Values estimated by a neural network.

crystal  symmetry  system  functional  remark  result
Ga2Se3  Cc  Ni on Ga's site, in the growth that favours it most  ML-r²SCAN with HSE06 band edges  further charges may be stable  formation energy with the Fermi level at midgap 0.5 eV
a-Ta–Al–Hf–Si–O–N (21.8 at.% Ta, 3.8 at.% Al, 3.2 at.% Hf, 2.8 at.% Si, 60.9 at.% O and 7.5 at.% N)  -  -  ML-r²SCAN+rVV10  a learned potential made the glass  formation energy per atom -2.9 eV/atom
α-In2Se3 monolayer (octahedral In down) contacted by WSi2(110)  -  -  ML-r²SCAN+rVV10 with HSE06 band edges  this method failed a lab check  n-type barrier height -0.5 eV
a-SiO2/a-HfO2 interface with B–Tc oxide interlayer (cation ratio 75:25)  -  -  ML-r²SCAN  a learned potential made the glass; this method failed a lab check; the HfO2 is largely crystalline  threshold voltage shift -0.25 V
largely disordered LuNb on amorphous Al2O3 with 7 O/nm² between them  -  -  ML-r²SCAN  a learned potential made the glass; this method failed a lab check  eWF 3.2 eV
monoclinic Ba12FeGe3S20  Pm  for T = 300 K  ML-r²SCAN+rVV10  -  lattice thermal conductivity κ_l in the absence of isotopic disorder 0.8 W/(m·K)
triclinic Y3Sn3Bi2Se  P1  (010) surface plane  ML-r²SCAN  -  work function φ 3.9 eV
triclinic Nb2Se9(001) grown on cubic Si(100)  -  -  ML-r²SCAN+rVV10 with HSE06 band edges  -  E_v(film) - E_v(substrate) -0.1 eV
Co2Si on AlGaN2(10-10)  -  -  ML-r²SCAN with HSE06 band edges  this method failed a lab check  n-type barrier height 1.9 eV
β-Al1.25In0.25Ga0.5O3/β-(AlxGa1−x)2O3 (x = 0.625) interface on a (−201) β-Ga2O3 substrate  -  -  an ML model of a dielectric-dependent hybrid + SOC  this method failed a lab check  E_v(first layer) - E_v(second layer) 0.2 eV
PtIn2 on Si(110), with Ir segregation  -  -  ML-r²SCAN with HSE06 band edges  this method failed a lab check  n-type barrier height 0.7 eV
tetragonal zinc silicon arsenide (ZnSiAs2)  I-42d  -  ML-r²SCAN  -  ion-clamped dielectric constant 11